Properties predicted by machine learning for real and hypothetical materials.

crystalline AlMg on amorphous HfSiO4 with 4.5 O/nm² between them by ML-DFT (r2SCAN) (remark: a learned potential made the glass) → unrelaxed work of separation 2.12 J/m²
orthorhombic CuLa6Pd7Zn20 in Immm by ML-DFT (r2SCAN) → plasma frequency 3.19 eV